Formula	Functional	Remark	Result
AlGaP (Al fraction 0.375)/GeSn (Sn fraction 0.03125) interface, strained to In0.3125Ga0.6875P (001)	ML-HSE06 with spin–orbit coupling	this method failed a lab check	barrier height for electrons going from Al0.375Ga0.625P to Ge0.96875Sn0.03125 0.09 eV
In0.1875Ga0.8125As0.25Sb0.75/GaSb interface, strained to InP (110)	ML-HSE06 with spin–orbit coupling	this method failed a lab check	barrier height for electrons going from In0.1875Ga0.8125As0.25Sb0.75 to GaSb 0.15 eV
InGaN (In fraction 0.0625)/InAlN (In fraction 0.25) interface, strained to GaN (0001)	ML-HSE06 with spin–orbit coupling	this method failed a lab check	barrier height for electrons going from In0.0625Ga0.9375N to In0.25Al0.75N 0.24 eV
Al0.25Ga0.75As/In0.125Ga0.875As0.875Sb0.125 on In0.1875Al0.8125P(110)	ML-HSE06 with spin–orbit coupling	this method failed a lab check	barrier height for electrons going from Al0.25Ga0.75As to In0.125Ga0.875As0.875Sb0.125 -0.30 eV
In0.3125Ga0.6875As0.1875Sb0.8125/AlGaSb (Al fraction 0.125) interface, strained to Al0.625Ga0.375Sb (001)	ML-HSE06 with spin–orbit coupling	this method failed a lab check	barrier height for electrons going from In0.3125Ga0.6875As0.1875Sb0.8125 to Al0.125Ga0.875Sb 0.37 eV
GaAsP (P fraction 0.6875)/Hg0.4375Zn0.5Mg0.0625S0.875Te0.125 interface, strained to InP (110)	ML-HSE06 with spin–orbit coupling	this method failed a lab check	barrier height for electrons going from GaAs0.3125P0.6875 to Hg0.4375Zn0.5Mg0.0625S0.875Te0.125 -0.43 eV
AlAsP (P fraction 0.3125)/SiGe (Ge fraction 0.40625) interface, strained to Ge (110)	ML-HSE06 with spin–orbit coupling	this method failed a lab check	barrier height for electrons going from AlAs0.6875P0.3125 to Si0.59375Ge0.40625 -0.11 eV
CdSSe (Se fraction 0.4375)/AlGaP (Al fraction 0.625) interface, strained to InAs (001)	ML-HSE06 with spin–orbit coupling	this method failed a lab check	barrier height for electrons going from CdS0.5625Se0.4375 to Al0.625Ga0.375P 0.29 eV